All values below are estimates from a machine-learned model of what the named method would give, not calculations or measurements. Some random noise has been added.

Result for the Bi(0001)/WO$_{3}$($\bar{1}$01) boundary decorated with 0.50 ML of S (remark: not checked against measurements), ML-estimated DFT (r2SCAN) level, separation energy per unit area (after relaxation, impurity kept on the side that minimizes the energy): 0.08 J/m².
Entry for As on Si's site next to Ni on Si's site in zinc-blende SiGe (F-43m, an ordered alloy): ML-estimated hybrid DFT (HSE06) binding energy (positive if they attract) (between neutral defects) = 1.6 eV.
Turning to the Tl(0001)/MgB$_{2}$(10$\bar{1}$1) interface after the addition of 1.2e15 P atoms per square centimetre (remark: not checked against measurements), the ML-estimated DFT (r2SCAN) work of separation after relaxation amounts to 0.4 J/m².
The entry for a vacancy of Ge next to Ba on Ge's site in diamond-cubic Ge (Fd-3m) records the ML-estimated hybrid DFT (HSE06) binding energy (positive if they attract) (between neutral defects) as about 2.6 eV.
For substitutional molybdenum neighboring substitutional zirconium in Si, ML-estimated hybrid DFT (HSE06) gives the binding energy of the complex (neutral defects, energy released on pairing) as 2.2 eV.
